Estimated by a model fitted to DFT

Crystal	Method	Remark	Result
Li(110) [Im-3m]/RuAs<sub>2</sub>(010) [Pnnm]	ML-r2SCAN+rVV10	this method failed a lab check: work of separation	separation work 2.12 J/m2
Re(0001) on KBr(110) (rock salt structure)	ML-r2SCAN+rVV10	this method failed a lab check: a work of adhesion's change between two substrates	ideal work of separation (W<sub>sep</sub>) 0.48 J/m2